ML estimates for materials that may not exist (not simulated directly):

ML-r2SCAN+rVV10 with HSE06 band edges run on bcc Mo (100)/palmierite-type Ba3P2O8 (0001) (remark: this method failed a lab check) finished: electron barrier = 2.18 eV
ML-DFT-r2SCAN run on orthorhombic V6MoCr (space group No. 65) finished: shear modulus = 41.1 GPa
ML-DFT-r2SCAN run on Fe21Ge7MoIr2 (space group P4/mmm), (100) surface finished: adsorption energy of H by r2SCAN = -0.82 eV
ML-r2SCAN with HSE06's shift run on a-Ge–Si–Sb–Te (12 at.% Ge, 18 at.% Si, 5 at.% Sb and 65 at.% Te) (remark: a learned potential made the glass; this method failed a lab check) finished: estimated Tauc gap = 0.83 eV
ML-r2SCAN+rVV10 run on 1L PtTe2/ZrTe2 finished: unrelaxed work of separation = 0.26 J/m²
ML-HSE06+SOC run on InxGa1−xAs (x = 0.5625)/AlxGa1−xSb (x = 0.375) (substrate: InP(110)) (remark: this method failed a lab check) finished: electron barrier from the first layer into the second = 0.78 eV
ML-r2SCAN with HSE06 band edges run on AlN (10-10)–Cu2Sb interface (remark: this method failed a lab check) finished: electron barrier = 2.84 eV
ML-r2SCAN+rVV10 run on W (110)/WO3 (−101) (remark: this method failed a lab check) finished: work of separation = 1.60 J/m²